Surrogate-model predictions

estimated r2SCAN+rVV10 gives trigonal La2O3 (0001) on orthorhombic Ag2SeO4 (001) an ideal work of separation (W_sep) of 0.91 J m-2. estimated r2SCAN+rVV10 gives orthorhombic Ni3B (011) on cubic Nb3Pt (100) an ideal work of separation (W_sep) of 4.99 J m-2. estimated r2SCAN+rVV10 predicts that rhombohedral Ni3S2 (10-11) on tetragonal CdSnP2 (110) (remark: this method failed a lab check: work of separation) has an ideal work of separation (W_sep) of 1.09 J m-2. estimated r2SCAN+rVV10 predicts that tetragonal PbTiO3 (100) on orthorhombic OsSb2 (010) has an ideal work of separation (W_sep) of 0.57 J m-2. estimated r2SCAN+rVV10 predicts that hexagonal Mg (0001) on cubic Ni3Si (111) has an ideal work of separation (W_sep) of 2.65 J m-2. estimated r2SCAN+rVV10 gives W (111) [Pm-3n] on trigonal PtTe2 (0001) an ideal work of separation (W_sep) of 2.86 J m-2. estimated r2SCAN+rVV10 gives a film of Ca (111) on Li3PO4 (110) (lithiophosphate type) (remark: this method failed a lab check: a work of adhesion's change between two substrates) a separation work of 0.48 J m-2. estimated r2SCAN+rVV10 gives hexagonal Hf2S (10-10) on cubic TiW (100) [bcc (100)] an ideal work of separation (W_sep) of 2.81 J m-2. estimated r2SCAN+rVV10 predicts that Fd-3m YNi2(100) on R-3c Ni3C(11-23) has an ideal work of separation (W_sep) of 4.04 J m-2. estimated r2SCAN+rVV10 gives hexagonal NbGe2 (10-11) on hexagonal Ru (0001) an ideal work of separation (W_sep) of 3.86 J m-2. estimated r2SCAN+rVV10 gives Pnma Ni2Ge(100) on P-6m2 TaN(10-10) an ideal work of separation (W_sep) of 1.7 J m-2. estimated r2SCAN+rVV10 predicts that cubic YAg (100) on cubic SnTe (100) (remark: this method failed a lab check: work of separation) has an ideal work of separation (W_sep) of 2.17 J m-2. estimated r2SCAN+rVV10 gives hexagonal TiSe (10-10) on cubic KH (110) (remark: this method failed a lab check: work of separation) an ideal work of separation (W_sep) of 0.24 J m-2. estimated r2SCAN+rVV10 gives cubic HfO2 (110) on monoclinic BaBiO3 (10-1) an ideal work of separation (W_sep) of 2.04 J m-2. estimated r2SCAN+rVV10 gives cubic LaCd (100) on cubic YIr2 (111) an ideal work of separation (W_sep) of 3.35 J m-2. estimated r2SCAN+rVV10 gives hexagonal Ti2AlN (0001) on cubic LaPb3 (110) an ideal work of separation (W_sep) of 2.75 J m-2. estimated r2SCAN+rVV10 gives cubic NbIr3 (100) on tetragonal CaZnF4 (001) (remark: this method failed a lab check: work of separation) an ideal work of separation (W_sep) of 2.02 J m-2. estimated r2SCAN+rVV10 predicts that cubic NbN (100) on tetragonal Pd4S (001) has an ideal work of separation (W_sep) of 2.84 J m-2. estimated r2SCAN+rVV10 predicts that tetragonal TaO2 (100) on cubic VH2 (111) has an ideal work of separation (W_sep) of 1.77 J m-2. estimated r2SCAN+rVV10 gives cubic BaNbO3 (100) on tetragonal AgLaOS (102) (remark: this method failed a lab check: work of separation) an ideal work of separation (W_sep) of 1.58 J m-2. estimated r2SCAN+rVV10 predicts that tetragonal Ni3P (110) on cubic TiIr3 (110) has an ideal work of separation (W_sep) of 3.7 J m-2. estimated r2SCAN+rVV10 gives cubic Cu (100) on cubic PaAs (100) an ideal work of separation (W_sep) of 2.37 J m-2. estimated r2SCAN+rVV10 gives cubic Cr3Si (111) on 4H SiC (0001)A (remark: this method failed a lab check: work of separation) an ideal work of separation (W_sep) of 5.34 J m-2. estimated r2SCAN+rVV10 predicts that hexagonal CoSn (20-21) on hexagonal WC (10-11) has an ideal work of separation (W_sep) of 3.33 J m-2. estimated r2SCAN+rVV10 predicts that P6/mmm ThNi2(0001) on Cmcm NaAlF4(010) (remark: this method failed a lab check: work of separation) has an ideal work of separation (W_sep) of 0.35 J m-2. estimated r2SCAN+rVV10 gives tetragonal Zr3Te (110) on orthorhombic SrRuO3 (010) an ideal work of separation (W_sep) of 5.64 J m-2. estimated r2SCAN+rVV10 gives cubic TiPtGe (110) on orthorhombic Pb3O4 (100) an ideal work of separation (W_sep) of 3.22 J m-2. estimated r2SCAN+rVV10 gives cubic GaAs (110) on cubic AgBr (100) an ideal work of separation (W_sep) of 0.39 J m-2. estimated r2SCAN+rVV10 predicts that cubic ThP (100) on orthorhombic PtSi (100) has an ideal work of separation (W_sep) of 2.13 J m-2. estimated r2SCAN+rVV10 gives hexagonal Sr (0001) on tetragonal SnO (001) (remark: this method failed a lab check: work of separation) an ideal work of separation (W_sep) of 0.68 J m-2. estimated r2SCAN+rVV10 gives Pm-3m ZrIr3(110) on F-43m CdTe(110) (remark: this method failed a lab check: work of separation) an ideal work of separation (W_sep) of 2 J m-2. estimated r2SCAN+rVV10 predicts that hexagonal ThIr5 (10-10) on trigonal CaCd2As2 (10-11) (remark: this method failed a lab check: work of separation) has an ideal work of separation (W_sep) of 2.18 J m-2.